Na2Ca6Si4O15 [P2/c, #13], vacant Si site (Va_Si), under the most favorable growth conditions for the defect by ML-r2SCAN with HSE06 band edges (remark: further charges may be stable) → formation energy with Fermi level at valence band top (charge 0) 4.1 eV
ordered Mg0.5Hg0.5SiP2 [I-4, #82], Ti replacing Si (Ti_Si), under the most favorable growth conditions for the defect by ML-r2SCAN with HSE06 band edges (remark: further charges may be stable) → formation energy with Fermi level at valence band top (charge 0) 1.6 eV
Cu2InBSe4 [I-4, #82], Si replacing B (Si_B), under the most favorable growth conditions for the defect by ML-r2SCAN with HSE06 band edges (remark: further charges may be stable) → formation energy with Fermi level at valence band top (charge 0) 1.6 eV
CdBe4Po4S [Imm2, #44], S-on-Po antisite defect (S_Po), under the most favorable growth conditions for the defect by ML-r2SCAN with HSE06 band edges (remark: further charges may be stable) → formation energy with Fermi level at valence band top (charge 0) 0.4 eV
CaMg2Se3 [Cc], F on Se's site, in the growth that favours it most by ML-r2SCAN+rVV10 with HSE06 band edges (remark: further charges may be stable) → formation energy with Fermi level at valence band top (charge 0) 1.9 eV
AgTlGeTe4 [I-4, #82], Tl-on-Ge antisite defect (Tl_Ge), under the most favorable growth conditions for the defect by ML-r2SCAN+rVV10 with HSE06 band edges (remark: further charges may be stable) → formation energy with Fermi level at valence band top (charge 0) 1.0 eV
ordered Cd0.5Zn0.5Te [I-42d, #122], Al replacing Zn (Al_Zn), under the most favorable growth conditions for the defect by ML-r2SCAN+rVV10 with HSE06 band edges (remark: further charges may be stable) → formation energy with Fermi level at valence band top (charge 0) 1.0 eV
AgGaTeSe [Cc, #9], O replacing Te (O_Te), under the most favorable growth conditions for the defect by ML-r2SCAN+rVV10 with HSE06 band edges (remark: further charges may be stable) → formation energy with Fermi level at valence band top (charge 0) 1.6 eV
Mg3BeS4 [P-43m, #215], vacant S site (Va_S), under the most favorable growth conditions for the defect by ML-r2SCAN with HSE06 band edges (remark: further charges may be stable) → formation energy with Fermi level at valence band top (charge 0) 2.0 eV
BaBe2N2 [I4/mcm, #140], Ca replacing Ba (Ca_Ba), under the most favorable growth conditions for the defect by ML-r2SCAN with HSE06 band edges (remark: further charges may be stable) → formation energy with Fermi level at valence band top (charge 0) 0.5 eV
ScSiS3 [P-31m, #162], As replacing S (As_S), under the most favorable growth conditions for the defect by ML-r2SCAN+rVV10 with HSE06 band edges (remark: further charges may be stable) → formation energy with Fermi level at valence band top (charge 0) 1.7 eV
wurtzite-kesterite copper zinc germanium sulfide, P replacing Ge (P_Ge), under the most favorable growth conditions for the defect by ML-r2SCAN with HSE06 band edges (remark: further charges may be stable) → formation energy with Fermi level at valence band top (charge 0) 1.4 eV